{"compound": "CuGa₂AsTe₂", "space_group": "I-4m2, no. 119", "system": "vacant Cu site, Δμ at the growth limit of lowest defect ΔH_f", "method": "ML-r2SCAN with HSE06 band edges", "remark": "further charges may be stable", "formation energy with Fermi level at valence band top (charge 0) [eV]": 0.27}
{"compound": "K₃Ag₃As₂", "space_group": "R-3m, no. 166", "system": "Te replacing As, Δμ at the growth limit of lowest defect ΔH_f", "method": "ML-r2SCAN+rVV10 with HSE06 band edges", "remark": "further charges may be stable", "formation energy with Fermi level at valence band top (charge 0) [eV]": 1.94}
{"compound": "MgHgS2", "space_group": "Pmc21", "system": "V on Hg's site, in the growth that favours it most", "method": "ML-r2SCAN with HSE06 band edges", "remark": "further charges may be stable", "formation energy with Fermi level at valence band top (charge 0) [eV]": 1.25}
{"compound": "SiS2", "space_group": "P-3m1", "system": "P on S's site, in the growth that favours it most", "method": "ML-r2SCAN+rVV10 with HSE06 band edges", "remark": "further charges may be stable", "formation energy with Fermi level at valence band top (charge 0) [eV]": 1.72}
{"compound": "AgHg₂GaSe₄", "space_group": "I-4, no. 82", "system": "vacant Ag site, Δμ at the growth limit of lowest defect ΔH_f", "method": "ML-r2SCAN+rVV10 with HSE06 band edges", "remark": "further charges may be stable", "formation energy with Fermi level at valence band top (charge 0) [eV]": 0.57}
{"compound": "MgCdSn2As4", "space_group": "I-4", "system": "Pt on As's site, in the growth that favours it most", "method": "ML-r2SCAN+rVV10 with HSE06 band edges", "remark": "further charges may be stable", "formation energy with Fermi level at valence band top (charge 0) [eV]": 2.26}
{"compound": "CdInPSe", "space_group": "R3m, no. 160", "system": "Li replacing Cd, Δμ at the growth limit of lowest defect ΔH_f", "method": "ML-r2SCAN+rVV10 with HSE06 band edges", "remark": "further charges may be stable", "formation energy with Fermi level at valence band top (charge 0) [eV]": 1.35}
{"compound": "Y₄C₇", "space_group": "P2₁/c, no. 14", "system": "P replacing C, Δμ at the growth limit of lowest defect ΔH_f", "method": "ML-r2SCAN with HSE06 band edges", "remark": "further charges may be stable", "formation energy with Fermi level at valence band top (charge 0) [eV]": 0.21}